ML-r²SCAN gives a (010)-oriented monoclinic Sn2Cs4Br3Cl9 surface (Cm) an E_vac − E_VBM of 6.87 eV.
ML-HSEsol gives tetragonal MnS2O4 (P4_2/mbc) an estimated bandgap of 4.46 eV.
ML-r²SCAN gives cubic ZnAuPdHf (F-43m) a ΔE_f of -0.55 eV per atom.
ML-r²SCAN predicts that monoclinic Ca3Sr2H10 (C2/m) has an electronic contribution to the dielectric constant from r2SCAN of 3.86.
an ML model of the study of adsorption in HSE06+D4 (starting from r²SCAN's structures) gives the (01-15) surface of Zr2TiCoCuRh (R3m) a H adsorption energy (HSE06+D4) of -1.16 eV.
ML-r²SCAN gives hexagonal Nb4IrS8 (P6_3/mmc) (remark: without LO-TO splitting) a highest Γ-point phonon frequency of 424 cm⁻¹.
ML-HSE06 predicts that tetragonal PdSrNaSbO6 (P4_2/mmc) (remark: without LO-TO splitting) has a highest Γ-point phonon frequency of 781 cm⁻¹.
ML-HSE06 gives triclinic NbLa4Sb3N8O4 (P-1) a high-frequency dielectric constant of 6.42.